Surrogate-model predictions

- Al3Sc (111) bonded to BaO (001): surrogate r²SCAN+rVV10 (remark: this method failed a lab check: a work of adhesion's change between two substrates) interface separation energy 0.82 J m⁻²
- Os (0001) bonded to MgTiO3 (10−14): surrogate r²SCAN+rVV10 (remark: this method failed a lab check: a work of adhesion's change between two substrates) interface separation energy 1.39 J m⁻²
- P63/mmc BN(0001) on R-3m KLaS2(0001): surrogate r²SCAN+rVV10 work of separation per unit area 0.21 J m⁻²
- C2/m Pt3Si(11-1) on P4/nmm NdOCl(001): surrogate r²SCAN+rVV10 (remark: this method failed a lab check: work of separation) work of separation per unit area 0.51 J m⁻²
- Pm-3m Ca3BiN(110) on P213 ZrOS(110): surrogate r²SCAN+rVV10 work of separation per unit area 1.41 J m⁻²
- Cmcm ZrSi(010) on Pca21 ZrO2(100): surrogate r²SCAN+rVV10 (remark: this method failed a lab check: work of separation) work of separation per unit area 1.65 J m⁻²
- R-3m CuGaO2 (01-12)/F-43m ZnTe (100): surrogate r²SCAN+rVV10 work of separation per unit area 0.72 J m⁻²
- Fm-3m ScS (100)/R-3m PdCoO2 (01-15): surrogate r²SCAN+rVV10 work of separation per unit area 3.19 J m⁻²
- P-6m2 MoC (10-10)/I-42m Cu2CdSiTe4 (001): surrogate r²SCAN+rVV10 (remark: this method failed a lab check: work of separation) work of separation per unit area 1.13 J m⁻²
- Cmc2_1 Si2N2O (100)/C2/c Ta2O5 (100): surrogate r²SCAN+rVV10 work of separation per unit area 3.02 J m⁻²
- P2_1/c MoO2 (100)/Fm-3m Co (110): surrogate r²SCAN+rVV10 work of separation per unit area 2.09 J m⁻²
- C2/c LaNbO4 (22-1)/P-6m2 InSe (0001): surrogate r²SCAN+rVV10 work of separation per unit area 0.45 J m⁻²
- P-3m1 NiTe2 (0001)/Pm-3m BaMoO3 (111): surrogate r²SCAN+rVV10 work of separation per unit area 1.84 J m⁻²
- Fm-3m Ac (100)/Cmc2_1 Ca3Ti2O7 (100): surrogate r²SCAN+rVV10 (remark: this method failed a lab check: work of separation) work of separation per unit area 1.49 J m⁻²
- Pnma CaSnO3 (100)/Fm-3m SrF2 (110): surrogate r²SCAN+rVV10 work of separation per unit area 1.01 J m⁻²
- P6_3/mmc Ti2AlC (0001)/P4/mmm CoPt (001): surrogate r²SCAN+rVV10 work of separation per unit area 5.44 J m⁻²
- I4_1/amd Sn (110)/Amm2 BaTiO3 (100): surrogate r²SCAN+rVV10 (remark: this method failed a lab check: work of separation) work of separation per unit area 0.63 J m⁻²
- I4/mmm In (110)/P4_2/mnm MnF2 (110): surrogate r²SCAN+rVV10 (remark: this method failed a lab check: work of separation) work of separation per unit area 0.62 J m⁻²
- Fdd2 PtF4 (010)/Fm-3m Li2Te (111): surrogate r²SCAN+rVV10 work of separation per unit area 1.58 J m⁻²
- Im-3m Cr(111) on P4/mmm FePt(101): surrogate r²SCAN+rVV10 work of separation per unit area 4.16 J m⁻²
- Fm-3m SrTe (100)/R-3m MgCN2 (01-12): surrogate r²SCAN+rVV10 work of separation per unit area 0.4 J m⁻²
- Pm-3m YbIn(100) on Cmc21 Bi2SiO5(100): surrogate r²SCAN+rVV10 (remark: this method failed a lab check: work of separation) work of separation per unit area 2.7 J m⁻²
- Pm-3m Ca3BiN (110)/R-3m NaTlO2 (10-14): surrogate r²SCAN+rVV10 work of separation per unit area 1.08 J m⁻²
- P4_2/mnm MoO2 (100)/R-3c Cr2O3 (01-12): surrogate r²SCAN+rVV10 (remark: this method failed a lab check: work of separation) work of separation per unit area 2.36 J m⁻²
- F-43m AlAs (100)/Pm-3m SrTiO3 (100): surrogate r²SCAN+rVV10 work of separation per unit area 1.88 J m⁻²
- Fm-3m Au(100) on R-3m B13C2(01-12): surrogate r²SCAN+rVV10 work of separation per unit area 2.85 J m⁻²
- P-3m1 Ho2O2Se (0001)/Pnma Cs2S (001): surrogate r²SCAN+rVV10 work of separation per unit area 0.31 J m⁻²
- P-3m1 Ag2F (10-10)/Fm-3m NiSi2 (110): surrogate r²SCAN+rVV10 work of separation per unit area 1.51 J m⁻²
- P6/mmm AlB2 (10-11)/I4/mmm TaNi2 (001): surrogate r²SCAN+rVV10 work of separation per unit area 3.76 J m⁻²
- R-3m HgIn (11-20)/R-3 CaMgC2O6 (10-14): surrogate r²SCAN+rVV10 (remark: this method failed a lab check: work of separation) work of separation per unit area 0.36 J m⁻²
- Pm-3m ScRh3 (100)/P-6m2 NbN (10-11): surrogate r²SCAN+rVV10 work of separation per unit area 4.61 J m⁻²
- Fm-3m InTe (100)/Cmcm Zr3AlN (001): surrogate r²SCAN+rVV10 work of separation per unit area 2.2 J m⁻²